formula; space group; theory; T_D [K]
ZrW4CO16; P2/c; ML-r²SCAN; 392
Sc2ZnCu9Ru12; C2/m; ML-r²SCAN; 380
Zn3V2O8; R-3m; ML-r²SCAN; 485
BaGdW2O5; P-6m2; ML-r²SCAN+U; 388
Sr4RhPd; P21/c; ML-r²SCAN; 168
Sc2Nb3Ga; Cmmm; ML-r²SCAN; 306
SrBaZnSbAs; P21; ML-r²SCAN+rVV10; 213
Sr3GaRhS3O3; P2; ML-r²SCAN; 347
La6BeAlBiO; P-3m1; ML-r²SCAN; 215
Zr3SiSb2; P63/mmc; ML-r²SCAN; 362
Ba3Zr5; Pmm2; ML-r²SCAN; 159
VMoO5(OH); P6/mcc; ML-r²SCAN; 402
Ca2NiAuSn4; P-42m; ML-r²SCAN; 198
CdMn2Br6; P-31m; ML-r²SCAN+U+rVV10; 171
Ba3LaAlIr3O14; R-3m; ML-r²SCAN; 419
La3Mg2Pd3In; Amm2; ML-r²SCAN; 215